Wherever a method is named below, the value is a machine-learned estimate of what it would give, not a calculation or measurement. Some random noise has been added.

The table lists the surrogate HSE06 binding energy of the complex for neutral defects (positive means attraction) for N_S-Nᵢ in zinc-blende ZnS as 2.71 eV.
For a C–O defect pair (C_O–O_i) in B1 MgO, we find the surrogate HSE06 association energy for neutral pair from neutral constituents (positive if bound) to be about 2.8 eV.
For an interstitial chromium atom complexed with an interstitial nickel atom in cubic scandium oxide, the association energy (neutral pair from neutral constituents, isolated defects minus complex) expected from surrogate HSE06 is about 1.3 eV.
For the complex binding energy for neutral pair from neutral constituents (> 0 is attractive) for a Nb interstitial complexed with a Ta interstitial (Nbᵢ–Taᵢ) in 3C-gallium(III) phosphide, the surrogate HSE06 value is 1.4 eV.
Checked the surrogate HSE06 E_bind (neutral defects, positive = bound) for the C(i)–Ga(Si) complex in alpha-quartz SiO2 and got 2.3 eV.
For the binding energy (neutral pair from neutral constituents, isolated defects minus complex) of boron replacing indium complexed with tin replacing indium in zinc-blende InP (F-43m), surrogate HSE06 yields 0.0 eV.
Surrogate HSE06 pair binding energy (positive = bound) for neutral pair from neutral constituents for a substitutional Ca impurity at the Hf site adjacent to a substitutional Bi impurity at the O site in orthorhombic hafnia (HfO2) (Pca21, No. 29): about 3.2 eV.
The surrogate HSE06 value of the E_bind (neutral pair from neutral constituents, positive means attraction) for a gallium–scandium defect pair (Ga_Si–Sc_Si) in quartz (SiO2) (P3221, #154) is 0.4 eV.
The short answer is that the surrogate HSE06 Eb for neutral defects (energy cost of separating the pair) for the complex formed by a cadmium atom occupying a beryllium lattice site and an antimony atom occupying an oxygen lattice site in bromellite (BeO) is -0.1 eV.
Our surrogate HSE06 estimate of the complex binding energy for neutral pair from neutral constituents (isolated defects minus complex) for the (Ti_i–P_N) defect complex in hexagonal BN is about 1.3 eV.
For the binding energy of the complex for neutral pair from neutral constituents (positive means attraction) of Fe_Ga-Sb_Ga in gallium(III) phosphide, surrogate HSE06 yields 1.22 eV.
For the binding energy (positive if they attract) (between neutral defects) for a chlorine–hafnium defect pair (Cl_i–Hf_Zn) in ZnSe (zinc monoselenide), the surrogate HSE06 value is 3.5 eV.
Q: What is the surrogate HSE06 binding energy for neutral pair from neutral constituents (energy cost of separating the pair) for Bi substituting for Cd neighboring Cu substituting for Cd in cadmium telluride CdTe? A: about 1.5 eV.
Within surrogate HSE06, the binding energy of the complex (neutral pair from neutral constituents, positive = bound) for a nearest-neighbor S_O–Si_O pair in A-lanthanum oxide comes to -1.2 eV.
If you need the binding energy Eb for neutral pair from neutral constituents (energy cost of separating the pair) for a vacancy of Cd next to Al on Cd's site in zinc-blende CdTe (F-43m), surrogate HSE06 gives 1.3 eV.
